Estimated by a model fitted to DFT

When a lithium interstitial paired with tantalum on the hafnium site in monoclinic HfO₂ is calculated with surrogate HSE06, the pairing energy for Ta_Hf (q = 0) + Liᵢ (q = +1) -> (Ta_Hf-Liᵢ) (q = +1) (isolated defects minus complex) is 0.18 eV. We ran ML-estimated r2SCAN on Crᵢ diffusion in monoclinic zirconium oxide ZrO₂ (space group P2₁/c) (monoclinic, charge state +2) and found that its migration barrier is 2.72 eV. When a nickel interstitial paired with calcium on the yttrium site in cubic Y₂O₃ (space group Ia3̄) is calculated with ML-predicted HSE06 (remark: shallow levels aren't counted), the acceptor level (0/-) above E_v is 3.5 eV. When a lithium interstitial paired with a silicon-on-carbon antisite defect in 4H-SiC is calculated with surrogate HSE06, the pairing energy for neutral pair from neutral constituents (isolated defects minus complex) is 0.36 eV. When yttrium on the indium site paired with rhenium on the gallium site in CuAu-type In₀.₅Ga₀.₅As (atomically ordered alloy) is calculated with ML-predicted HSE06 (remark: shallow levels aren't counted), the donor level (+/0) below E_c is 0.2 eV. We ran ML-predicted HSE06 on a fluorine interstitial paired with a native carbon interstitial in diamond (C) and found that its pairing energy for Cᵢ (q = +1) + Fᵢ (q = -1) -> (Cᵢ-Fᵢ) (q = 0) (isolated defects minus complex) is 2.85 eV. We ran ML-estimated HSE06 on Re on Mo's site next to interstitial Cu in 2H-MoS2 (space group P63/mmc) and found that its pairing energy for neutral pair from neutral constituents (isolated defects minus complex) is 0.47 eV. We ran ML-predicted HSE06 on a cobalt interstitial paired with a phosphorus substitutional in diamond cubic Si and found that its pairing energy for P_Si (q = +1) + Coᵢ (q = 0) -> (P_Si-Coᵢ) (q = +1) (isolated defects minus complex) is -0.05 eV. When a chromium interstitial paired with lithium on the gallium site in wurtzite GaN (space group P6₃mc) is calculated with estimated HSE06 (remark: shallow levels aren't counted), the acceptor level (0/-) above E_v is 3 eV. We ran ML-predicted HSE06 on a fluorine interstitial paired with a gallium-on-oxygen antisite defect in beta-Ga₂O₃ (remark: shallow levels aren't counted) and found that its transition level (2+/0) above E_v is 2.86 eV. We ran estimated HSE06 on Znᵢ diffusion in rhombohedral aluminum oxide Al₂O₃ (space group R3̄c) (corundum, charge state 0) and found that its migration barrier is 1.3 eV. We ran ML-HSE06 on scandium on the germanium site paired with iron on the germanium site in alpha-quartz GeO₂ and found that its pairing energy for neutral pair from neutral constituents (isolated defects minus complex) is 0.95 eV.